Sr3CaSbPO (space group I4mm)
functional: ML-r2SCAN
average electron effective mass: 0.28 m0

C12H11N3O7 (space group P-1)
functional: ML-r2SCAN+rVV10
average electron effective mass: 8.2 m0

C30H40S2 (space group C2)
functional: ML-r2SCAN+rVV10
average electron effective mass: 4.3 m0

GdY2SbO7 (space group Cmcm)
functional: ML-r2SCAN
average electron effective mass: 0.57 m0

Cu2MnHfS4 (space group I-42m)
functional: ML-r2SCAN
average electron effective mass: 1.29 m0

Mn2FeAsO6 (space group P2_1/c)
functional: ML-r2SCAN
average electron effective mass: 3.4 m0

RbTcAgBr6 (space group R-3m)
functional: ML-r2SCAN+rVV10
average electron effective mass: 5.6 m0

Ta2Zn4InGaN8 (space group Pmn2_1)
functional: ML-r2SCAN
average electron effective mass: 0.36 m0

Bi2Se2O (space group Immm)
functional: ML-r2SCAN+rVV10
average electron effective mass: 0.191 m0

CdCo2Br8 (space group C2/m)
functional: ML-r2SCAN+U+rVV10
average electron effective mass: 14.7 m0

YIn(BO3)2 (space group R-3)
functional: ML-r2SCAN+rVV10
average electron effective mass: 0.63 m0

MgMn2Cr2Ga3O11 (space group R32)
functional: ML-r2SCAN+U
average electron effective mass: 2.19 m0

C9H18Tm4O6 (space group P1)
functional: ML-r2SCAN+rVV10
average electron effective mass: 3.2 m0

gamma-Sr2GeSe4
functional: ML-r2SCAN+rVV10
average electron effective mass: 0.51 m0

ordered Sn0.25Si0.75O2 (space group Immm)
functional: ML-r2SCAN
average electron effective mass: 0.41 m0

C14F14N4O3 (space group P-1)
functional: ML-r2SCAN+rVV10
average electron effective mass: 8.0 m0

Rb2PaNpO6 (space group Fm-3m)
functional: ML-r2SCAN
average electron effective mass: 11.9 m0

Rb2SrSn2As2S8 (space group P21)
functional: ML-r2SCAN+rVV10
average electron effective mass: 0.90 m0

Li2YTiV2O8 (space group I4)
functional: ML-r2SCAN+U
average electron effective mass: 2.57 m0

Mg3(OH)2F4 (space group Pnnm)
functional: ML-r2SCAN
average electron effective mass: 0.53 m0

Ba2AgBiTe (space group P63/mmc)
functional: ML-r2SCAN+rVV10
average electron effective mass: 0.220 m0

Rb2Cu(OH)4 (space group Pna21)
functional: ML-r2SCAN
average electron effective mass: 14.8 m0

Na31Pb2Cu16O4(PO4)15 (space group P1)
functional: ML-r2SCAN, without spin-orbit coupling, over all directions
average electron effective mass: 7.4 m0

HSe2IO8 (space group P2_1/c)
functional: ML-r2SCAN+rVV10
average electron effective mass: 1.64 m0

Ca2GaSnGe3N7 (space group P2_1/c)
functional: ML-r2SCAN
average electron effective mass: 0.58 m0

CsFeNb3Cl9 (space group P-1)
functional: ML-r2SCAN
average electron effective mass: 29 m0

Pb26BeS27 (space group I41/a)
functional: ML-r2SCAN
average electron effective mass: 0.264 m0

LaGdCu2O2Se2 (space group P4mm)
functional: ML-r2SCAN
average electron effective mass: 0.39 m0

Cs5Rb3F8 (space group Pma2)
functional: ML-r2SCAN
average electron effective mass: 0.47 m0

AgNi2IO6 (space group R3)
functional: ML-r2SCAN
average electron effective mass: 0.39 m0

C10H6BrP3S (space group P-1)
functional: ML-r2SCAN+rVV10
average electron effective mass: 4.0 m0

Ga6H10 (space group Cmc2_1)
functional: ML-r2SCAN+rVV10
average electron effective mass: 0.54 m0